Estimates, from a fitted model

Columns: ML-estimated formation enthalpy [eV/atom]; ML-estimated bulk modulus [GPa]; ML-estimated highest phonon frequency [THz]; ML-estimated Young's modulus E [GPa]
intermetallic Sc₂Rh: -0.73 97 7.37 46.5
Na2BeBr4: -1.6 16.4 14.4 19.2
intermetallic ZrY₂: -0.06 52 4.79 67
cesium rhenium bromide (Cs₂ReBr₆): -1.3 12.8 7.02 16.5
AlBTa: -0.52 214 21.3 341
Ge₂Pd [No. 225]: -0.33 113 5.99 68
CuCW0.01N0.99 [R3m]: 0.39 27.0 67.7 37.1
intermetallic NbAl₀.₈Cu₁.₂: -0.27 162 11.4 205
intermetallic LaOs₅: 0.02 237 7.24 240
cerium silicide (CeSi₄): -0.41 96 13.5 137
cesium hafnium fluoride (CsHfF₅) [No. 2]: -3.8 24.0 18.5 32.9
intermetallic Sc₁₁Rh₄: -0.62 86 7.59 52
barium europium hafnium oxide (BaEu₂HfO₅): -3.5 111 17.1 153
cesium tetrahydroaluminate: -0.31 9.1 54.2 13.8
BrN: 0.23 7.5 29.7 11.1
yttrium arsenide (Y₅As₃): -1.4 78 6.75 112
lanthanum gadolinium hydride (La₀.₉₂Gd₀.₀₈H₁.₉) [No. 225]: -0.71 64 31.8 91
K2Ru3O7: -1.4 75 21.5 79
CBr: 0.10 12.1 40.2 16.2
beryllium silicide (Be₂Si): -0.08 105 16.2 239
FeSeO4: -1.2 55 28.1 82
NiCoPO₅: -1.9 126 33.4 159
Ge₀.₉₅Se₀.₉₇O₀.₀₃ [No. 186]: -0.30 31.2 8.93 41.1
ordered LiGe₀.₅Sn₀.₅: -0.32 44.0 11.1 59
K₂CS₃: -0.8 15.2 35.4 17.1
CoMn₃Si₂O₈: -2.5 131 29.1 130
Yb6SnS11: -1.9 70 10.3 76
sodium calcium iron fluoride (Na₂Ca₃Fe₂F₁₄) [No. 199]: -3.4 55 17.0 67
samarium oxide (Sm₄O₇): -3.7 156 17.4 156
calcium manganese chloride (CaMn₄Cl₈): -1.7 26.6 9.26 31.1
Be3Te2O9 [Cmcm]: -1.9 153 30.1 241